# Output of a DFT surrogate

With ML-r2SCAN+rVV10, we obtain for monolayer PtSe2 on HfTe2 a rigid work of separation of 0.25 J m-2.
Calculations on monolayer HfS2 on Mo(110) with ML-r2SCAN+rVV10 yield a rigid work of separation of 2.07 J m-2.
With ML-r2SCAN+rVV10, we obtain for 1L-BiOBr supported on Ir(110) a rigid work of separation of 0.76 J m-2.
With ML-r2SCAN+rVV10, we obtain for 1L-ZrSe2 supported on Co(0001) a rigid work of separation of 1.23 J m-2.
Calculations on monolayer PtS2 on Fe(100) with ML-r2SCAN+rVV10 yield a rigid work of separation of 3.29 J m-2.
Calculations on 1L-WSSe (Se side down) supported on VTe2 with ML-r2SCAN+rVV10 yield a rigid work of separation of 0.29 J m-2.
With ML-r2SCAN+rVV10, we obtain for monolayer antimonene on Zr(0001) a rigid work of separation of 2.39 J m-2.
Calculations on 1L-GaS supported on Td-WTe2 with ML-r2SCAN+rVV10 yield a rigid work of separation of 0.24 J m-2.
Calculations on 1L-MoSSe (S side down) supported on RuAl(110) with ML-r2SCAN+rVV10 yield a rigid work of separation of 1.64 J m-2.
Calculations on 1L-SnS supported on Mo(110) with ML-r2SCAN+rVV10 yield a rigid work of separation of 3.93 J m-2.
Calculations on monolayer SnO on graphite with ML-r2SCAN+rVV10 yield a rigid work of separation of 0.22 J m-2.
With ML-r2SCAN+rVV10, we obtain for 1L-ZrNCl supported on Ti3C2Cl2 a rigid work of separation of 0.23 J m-2.
Calculations on 1L-MoSSe (S side down) supported on Al(111) with ML-r2SCAN+rVV10 yield a rigid work of separation of 0.47 J m-2.
With ML-r2SCAN+rVV10, we obtain for 1L-MoS2 supported on TiSe2 a rigid work of separation of 0.28 J m-2.
With ML-r2SCAN+rVV10, we obtain for 1L-ZrS3 supported on TiSe2 a rigid work of separation of 0.28 J m-2.
With ML-r2SCAN+rVV10, we obtain for monolayer BiOCl on Y(0001) a rigid work of separation of 4.95 J m-2.